Surrogate-model predictions

* fluorite CaF2, substitutional scandium on the calcium sublattice beside an arsenic atom occupying a calcium site: ML-HSE06 binding energy (attraction positive) for As_Ca(-3) + Sc_Ca(+1) → As_Ca–Sc_Ca(-2) 1.68 eV
* zinc-blende InP, substitutional Zn on the In site in the first coordination shell of one N atom in an interstitial position: ML-predicted HSE06 neutral-state association energy 1.33 eV